Estimated by a model fitted to DFT

Compound & System & Method & Remark & Result \\
\hline
rock-salt MgO & As_O-Ge_Mg complex & ML-estimated HSE06 & shallow levels aren't counted & transition level above valence band (+4/+3) 0.5 eV \\
hafnon, HfSiO4 & substitutional Be on the Hf site paired with substitutional N on the O site at nearest-neighbour distance & estimated HSE06 & shallow levels aren't counted & -2/-3 ionization level above the VBM 3.98 eV \\
α-Al2O3 & Sn on the Al sublattice adjacent to the Mg_Al substitutional defect & ML-estimated HSE06 & shallow levels aren't counted & 0/-2 thermodynamic level (from VBM) 6.26 eV \\
α-quartz SiO2 & first-neighbour pair formed by B at a site normally held by Si and substitutional Ca on the Si site & ML-HSE06 & shallow levels aren't counted & E(-2/-3) − E_VBM 5.01 eV \\
zinc-blende InP & complex of substitutional Cd on the In sublattice and Mn in place of one In atom & ML-estimated HSE06 & shallow levels aren't counted & thermodynamic 0/-1 level above the valence band 0.5 eV \\
monoclinic HfO2 & Ba_Hf-V_Hf pair & estimated HSE06 & shallow levels aren't counted & ε(-2/-4) − E_V 2.4 eV \\
h-BN & interstitial Fe and substitutional N on the B site side by side & ML-predicted HSE06 & shallow levels aren't counted & 0/-1 level, VBM-referenced 4.96 eV \\
4H-SiC & F interstitial immediately neighbouring Pd substituting for Si & ML-predicted HSE06 & shallow levels aren't counted & location of ε(0/-1) above the valence band edge 1.4 eV \\